Estimates for ideal, clean interfaces

P42/mnm TiO2(101) on Fm-3m Rb2S(111)
functional: ML-r²SCAN+rVV10
work of separation: 0.36 J/m²

Li₃Sb(100) with a Te₂SO₇(010) overlayer
functional: ML-r²SCAN+rVV10
work of separation: 0.99 J/m²

Ag₃Sn(021) with a tetragonal YSi₂(101) overlayer
functional: ML-r²SCAN+rVV10
work of separation: 1.73 J/m²

TiN(001) on top of CaO(001)
functional: ML-r²SCAN+rVV10
remark: this method failed a lab check: a work of adhesion's change between two substrates
work of separation: 0.69 J/m²

P63/mmc Tm(0001) on P63/mmc Os(10-10)
functional: ML-r²SCAN+rVV10
work of separation: 4.74 J/m²

NiSb₂(110) with a CuS₂(110) overlayer
functional: ML-r²SCAN+rVV10
work of separation: 1.28 J/m²

Pnma Cr3C2(100) on C2/m Sr2Ru3O10(10-1)
functional: ML-r²SCAN+rVV10
work of separation: 5.05 J/m²

Si₃Ge(112) [diamond structure (110)] with a SrTiO₃(110) overlayer
functional: ML-r²SCAN+rVV10
work of separation: 1.92 J/m²

Ti₅Si₃(101̄0) with a Hf₃Ge₂(100) overlayer
functional: ML-r²SCAN+rVV10
work of separation: 3.62 J/m²

CuAu(101) on Al2O3(0001) (corundum structure)
functional: ML-r²SCAN+rVV10
remark: this method failed a lab check: a work of adhesion's change between two substrates
work of separation: 1.19 J/m²

Pnna GeAsSe(001) on F-43m ScNiSb(110)
functional: ML-r²SCAN+rVV10
work of separation: 0.93 J/m²

LaAsTe(101) with a LaTe(100) overlayer
functional: ML-r²SCAN+rVV10
remark: this method failed a lab check: work of separation
work of separation: 0.89 J/m²

TaN(101̄0) (P6̄m2) with a Nb₅Se₄(100) overlayer
functional: ML-r²SCAN+rVV10
work of separation: 0.38 J/m²

Ag₃Sn(100) with a TaNi₃(001) overlayer
functional: ML-r²SCAN+rVV10
work of separation: 2.9 J/m²

Imma BaAg2(112) on R-3m CaCN2(01-12)
functional: ML-r²SCAN+rVV10
remark: this method failed a lab check: work of separation
work of separation: 0.68 J/m²

Al(001) on top of brookite-type TiO₂(110)
functional: ML-r²SCAN+rVV10
remark: this method failed a lab check: a work of adhesion's change between two substrates
work of separation: 1.14 J/m²